Estimates for ideal, clean interfaces

Pm-3m SrZrO3(100) on I-4 Cu2ZnSnSe4(100) by surrogate r2SCAN+rVV10 => work of separation 0.46 J/m²